Rough figures, taken from calculations and perturbed at random.

With the approximate HSE06 functional, the Eb for neutral defects (energy cost of separating the pair) for W replacing Hf neighboring a Zr vacancy defect in ordered Hf0.5Zr0.5O2 (Pc, ordered arrangement of the alloy atoms) (remark: v_Zr(0) can rearrange into a lower defect; the host may rearrange around v_Zr(0); v_Zr can rearrange into a lower defect; a level of W_Hf–v_Zr may be missing) works out to about 4.08 eV.
Based on approximate HSE06, the Eb for neutral defects (energy cost of separating the pair) for C on N's site next to Ca on Al's site in wurtzite AlN (P63mc) is estimated at 1.0 eV.
The Eb for neutral defects (energy cost of separating the pair) that approximate HSE06 assigns to interstitial H next to interstitial H in alpha-Al2O3 (R-3c) is about 4.44 eV.
If you need the Eb for neutral defects (energy cost of separating the pair) for Si replacing Hf neighboring Si replacing Hf in ordered Hf0.5Zr0.5O2 (Pc, ordered arrangement of the alloy atoms), approximate HSE06 gives about 1.2 eV.
In approximate HSE06, the Eb for neutral defects (energy cost of separating the pair) associated with O replacing N neighboring a B vacancy defect in cubic boron nitride is 6.50 eV.
Method: approximate HSE06; property: Eb for neutral defects (energy cost of separating the pair); structure: Al on Ti's site next to Mg on Ti's site in anatase TiO2 (I41/amd) (remark: the host may rearrange around Al_Ti–Mg_Ti(0)); value: about 1.56 eV.
Note on N replacing O neighboring an O vacancy defect in bixbyite scandium oxide: Eb for neutral defects (energy cost of separating the pair) with approximate HSE06 is about 2.53 eV.
We consider a magnesium–oxygen divacancy in magnesium oxide (MgO) (Fm-3m), for which the approximate HSE06 Eb for neutral defects (energy cost of separating the pair) is 7.52 eV.
This section concerns Ca replacing La neighboring Mg replacing Al in rhombohedral perovskite lanthanum aluminate, whose Eb for neutral defects (energy cost of separating the pair) in approximate HSE06 is 0.71 eV.
The approximate HSE06 prediction for the Eb for neutral defects (energy cost of separating the pair) of Cl replacing Te neighboring a Te vacancy defect in zinc-blende cadmium telluride (F-43m) (remark: the host may rearrange around Cl_Te–v_Te(+1)) is about 0.12 eV.
Here the Eb for neutral defects (energy cost of separating the pair) for Mg replacing Hf neighboring Ti replacing Hf in ordered Hf0.5Zr0.5O2 (Pc, ordered arrangement of the alloy atoms) (remark: the host may rearrange around Mg_Hf(0)) is given by approximate HSE06 as -0.46 eV.
The approximate HSE06 data give the Eb for neutral defects (energy cost of separating the pair) for a substitutional Au dopant neighboring the F interstitial in c-silicon as about 1.2 eV.
The approximate HSE06 Eb for neutral defects (energy cost of separating the pair) for F replacing O neighboring Li replacing Zn in IGZO (InGaZnO4) (P2/m, ordered arrangement of the alloy atoms) is about 3.45 eV.
System: Ga on Si's site next to interstitial C in diamond cubic Si (Fd-3m); functional: approximate HSE06; Eb for neutral defects (energy cost of separating the pair): about 1.1 eV.
System: F replacing N neighboring O replacing N in wurtzite gallium nitride (P63mc); functional: approximate HSE06; Eb for neutral defects (energy cost of separating the pair): about -0.18 eV.
Within the approximate HSE06 approximation, the Eb for neutral defects (energy cost of separating the pair) for Mg replacing Zn neighboring Sn replacing Ga in IGZO (InGaZnO4) (P2/m, ordered arrangement of the alloy atoms) takes the value about -0.29 eV.
This section concerns B replacing Si neighboring N replacing O in alpha-quartz silica, whose Eb for neutral defects (energy cost of separating the pair) in approximate HSE06 is 1.11 eV.
Checked the approximate HSE06 Eb for neutral defects (energy cost of separating the pair) for Si replacing Hf neighboring the Cu interstitial in monoclinic hafnium oxide (P21/c) and got about 1.60 eV.
